{"compound": "GaTlRb2O4", "space_group": "P2/m, no. 10", "method": "ML-r2SCAN shifted to the HSE06 gap", "predicted absorption onset relative to the band gap [eV]": 0.604}
{"compound": "Nd3Si2O8Cl", "space_group": "Pnma, no. 62", "method": "ML-r2SCAN", "vibrational free energy at 298 K [meV/atom]": 45}
{"compound": "Ti2Fe3P6O24Te", "space_group": "P1, no. 1", "method": "ML-r2SCAN+U", "predicted change in band gap per unit volumetric strain [eV]": -0.39}
{"compound": "Pt4BaLa2P3", "space_group": "P-4m2, no. 115", "method": "ML-r2SCAN", "perceptual lightness L*": 70.3}
{"compound": "Au2Y3Ca", "space_group": "Pmc2_1, no. 26", "method": "ML-r2SCAN", "root-mean-square Fermi velocity [×10⁵ m/s]": 2.35}
{"compound": "Rb2In4Se7", "space_group": "P31c", "method": "ML-r2SCAN+rVV10", "magnetic moment per atom [μB per atom]": 0.000}
{"compound": "P-3m1 ZrS2(0001) on P-3m1 Pr2O3(0001), fit 3", "method": "ML-r2SCAN+rVV10 with HSE06 band edges", "remark": "4f levels left out", "conduction band discontinuity ΔEc (positive if higher in ZrS2) [eV]": -3.80}
{"compound": "B2SeS2", "space_group": "I41md", "method": "ML-r2SCAN", "hole polaron binding energy [meV]": 21.6}
{"compound": "In2BaTe4", "space_group": "P4/nbm, no. 125", "method": "ML-r2SCAN+rVV10", "in-plane (ab) electron effective mass [m₀]": 0.272}
{"compound": "GaAuGe", "space_group": "F-43m, no. 216", "method": "ML-r2SCAN", "Poisson's coefficient ν": 0.440}
{"compound": "cubic PdGa(100)/orthorhombic CsS(011) contact", "method": "ML-r2SCAN+rVV10 with HSE06 band edges", "remark": "this method failed a lab check", "hole injection barrier [eV]": 1.02}
{"compound": "PaGe3", "space_group": "Cmcm, no. 63", "method": "ML-r2SCAN", "reflectance (λ = 550 nm) [%]": 56.2}